| Formula | Theory | Electron Schottky barrier [eV] |
|---|---|---|
| MgSiN2 (100) (β-NaFeO2 structure) with a Pt3Sn (111) overlayer | ML-r2SCAN+rVV10 with HSE06 band edges | 3.68 |
| BaO-terminated BaTiO3 (001) (cubic perovskite structure) with a Rh (001) overlayer | ML-r2SCAN+rVV10 with HSE06 band edges | 1.50 |
| Ni(001) on SrF2(110) (fluorite structure) | ML-r2SCAN+rVV10 with HSE06 band edges | 3.69 |
| Al-terminated LiAlO2 (101) (γ-LiAlO2 structure) with an Ag (001) overlayer | ML-r2SCAN+rVV10 with HSE06 band edges | 3.25 |
| La2O3 (0001) (A-type sesquioxide structure) with a Zn (0001) overlayer | ML-r2SCAN+rVV10 with HSE06 band edges | 2.05 |
| BaO-terminated BaSnO3 (001) (cubic perovskite structure) with a Sn (100) overlayer | ML-r2SCAN+rVV10 with HSE06 band edges | -0.44 |
| MgWO4 (010) (wolframite structure) with a NiAl (110) overlayer | ML-r2SCAN+rVV10 with HSE06 band edges | 0.63 |
| Li3PO4 (010) (lithiophosphate structure) with a Pt (001) overlayer | ML-r2SCAN+rVV10 with HSE06 band edges | 4.92 |